Ni6ReAl [P4/mmm] was studied in ML-DFT (r2SCAN), where its CIE L* equals 84.8.

Within ML-DFT (r2SCAN), Pt₁₁Ge₆ [C222] is found to have a CIE L* of 79.2.